ML-r²SCAN+U gives Na2VO2F (C2/m) an electron effective mass m* of 5.4 m₀.
ML-r²SCAN+rVV10 predicts that the NaF(100)/Li2CN2(101) interface (remark: this method failed a lab check) has a work per unit area to separate the interface into two free surfaces of 0.46 J m-2.
ML-r2SCAN gives the (100) surface of BaCo3 (I4/mmm) a surface formation energy of 0.66 J m-2.
ML-r2SCAN predicts that Fe2IrSi2 (P4/mbm) has a modulus of elasticity in shear of 92 GPa.
ML-r2SCAN predicts that Sc2AgBi2Rh (P-1) (remark: without LO-TO splitting) has a maximum zone-center phonon frequency (no LO-TO splitting) of 223 cm⁻¹.
ML-r2SCAN gives the (100) surface of CaSiN2 (Pnma) (from the bulk band edges) an E_vac − E_VBM of 3.16 eV.
ML-r2SCAN predicts that a crystalline Co3Ru gate on amorphous HfSiO4 (remark: a learned potential made the glass) has an unrelaxed W_sep of 1.07 J m-2.
ML-r2SCAN predicts that Mn4Zn4S (R-3m) has a ΔEf of -0.23 eV/atom.